Estimated by a model fitted to DFT

[ML-HSE06] monoclinic HfO2, nearest-neighbor pair of a copper atom at an interstitial site and beryllium in place of one hafnium atom: binding energy (positive if they attract) (between neutral defects) = 7.19 eV
[ML-predicted HSE06] 3C-SiC [F-43m], 1NN complex of the N interstitial with Cl substituting for Si: charge-neutral pair binding energy = 2.76 eV